Compound & Space group & Functional & m_e*[001] [m₀] \\
\hline
CaZr2O5 & Cmcm & ML-r²SCAN & 1.7 \\
Rb2Tl3P15O40 & P-3 & ML-r²SCAN & 2.0 \\
RbYSe2 & R-3m & ML-r²SCAN+rVV10 & 0.6 \\
Cs2CaEuBi2 & P-4m2 & ML-r²SCAN+rVV10 & 0.4 \\